A fitted model's guesses for real and hypothetical materials (not calculations)

1. tetragonal MnIr(110) on rhombohedral antimony telluride (0001): ML-r²SCAN+rVV10 (remark: this method failed a lab check) work of separation W_sep 1.95 J/m2
2. monoclinic Gd3BiO3(100) on monoclinic yttrium tantalate (001): ML-r²SCAN+rVV10 (remark: this method failed a lab check) work of separation W_sep 1.20 J/m2
3. monoclinic Al2Ge2O7(110) on tetragonal Si3Ge(112) [diamond structure (110)]: ML-r²SCAN+rVV10 (remark: this method failed a lab check) work of separation W_sep 1.35 J/m2
4. trigonal Cs2PtC2(10-10) on hexagonal tungsten diselenide (0001): ML-r²SCAN+rVV10 (remark: this method failed a lab check) work of separation W_sep 0.29 J/m2
5. tetragonal Ti5Se4(100) on cubic lithium iodide (100): ML-r²SCAN+rVV10 (remark: this method failed a lab check) work of separation W_sep 0.21 J/m2
6. tetragonal Nb3B2(111) on orthorhombic tetraindium triselenide (010): ML-r²SCAN+rVV10 (remark: this method failed a lab check) work of separation W_sep 1.87 J/m2
7. I4/mcm Mo5Si3(110) on Ia-3 Mg3P2(110): ML-r²SCAN+rVV10 (remark: this method failed a lab check) work of separation W_sep 2.14 J/m2
8. Pbcn W2C(010) on Pnma GeS(100): ML-r²SCAN+rVV10 (remark: this method failed a lab check) work of separation W_sep 2.30 J/m2